Estimated by a model fitted to DFT

LiO3Ta (R3c), Hf_i diffusion, rhombohedral, 4+ charge state by surrogate hybrid DFT (HSE06) → migration barrier 3.61 eV
bixbyite In2O3 (Ia-3), La on In's site next to a vacancy of In by surrogate hybrid DFT (HSE06) → E_bind (La_In^{0} + V_In^{0} ⇌ (La_In-V_In)^{0}, positive means attraction) 0.84 eV
ferroelectric orthorhombic HfO2, interstitial copper atom next to an interstitial hydrogen atom (Cu_i–H_i) by surrogate hybrid DFT (HSE06) → E_bind (Cu_i^{+1} + H_i^{+1} ⇌ (Cu_i-H_i)^{+2}, positive means attraction) 0.01 eV
θ-Al2O3 (C2/m), substitutional scandium impurity at the aluminum site next to an oxygen vacancy (Sc_Al–V_O) by surrogate hybrid DFT (HSE06) → E_bind (Sc_Al^{0} + V_O^{0} ⇌ (Sc_Al-V_O)^{0}, positive means attraction) 0.33 eV
HfZrO4 (Pc), Ag on Zr's site next to a vacancy of O, an ordered alloy by estimated hybrid DFT (HSE06) → E_bind (Ag_Zr^{-1} + V_O^{+2} ⇌ (Ag_Zr-V_O)^{+1}, positive means attraction) 1.52 eV
zinc-blende ZnS (F-43m), Ti on Zn's site next to interstitial Mn by ML-predicted hybrid DFT (HSE06) (remark: shallow levels aren't counted) → E(0/-1) - E_VBM 3.26 eV
GeO2 (P3121), N_i diffusion, α-quartz, 3- charge state by ML-estimated DFT (r2SCAN) → migration barrier 1.59 eV
ZB InP, substitutional gallium impurity at the phosphorus site next to a substitutional titanium impurity at the indium site (Ga_P–Ti_In) by ML-hybrid DFT (HSE06) (remark: shallow levels aren't counted) → E_CBM - E(+1/0) 0.83 eV
4H-CSi (P63mc), substitutional arsenic impurity at the silicon site next to a substitutional oxygen impurity at the silicon site (As_Si–O_Si) by ML-estimated hybrid DFT (HSE06) (remark: shallow levels aren't counted) → E(+3/+2) - E_VBM 0.1 eV
rhombohedral AlLaO3 (R-3c), substitutional silver impurity at the lanthanum site next to an interstitial manganese atom (Ag_La–Mn_i) by estimated hybrid DFT (HSE06) → E_bind (Ag_La^{-2} + Mn_i^{+2} ⇌ (Ag_La-Mn_i)^{0}, positive means attraction) 1.79 eV
molybdenite (MoS2) (P63/mmc), substitutional aluminum impurity at the molybdenum site next to a substitutional nitrogen impurity at the sulfur site (Al_Mo–N_S) by ML-estimated hybrid DFT (HSE06) → E_bind (E_F = E_v + E_g/2, positive means attraction) -0.25 eV
monoclinic O2Zr, substitutional scandium impurity at the zirconium site next to an interstitial chromium atom (Sc_Zr–Cr_i) by estimated hybrid DFT (HSE06) → E_bind (neutral defects, positive means attraction) 3.85 eV